Machine-learning estimates, not calculations

[estimated hybrid DFT (HSE06)] monoclinic hafnia, copper at an interstitial site adjacent to phosphorus substituting for oxygen: binding energy (positive if they attract) (Fermi level at the host's own trapped hole's level) = -3.37 eV